Rough figures, taken from calculations and perturbed at random

[approximate HSE06] cubic Y2O3 [Ia-3], Zr substituting for Y in the first coordination shell of the Si-on-Y substitution: charge-conserving binding energy for Si_Y(-1) + Zr_Y(0) → Si_Y–Zr_Y(-1) = 1.01 eV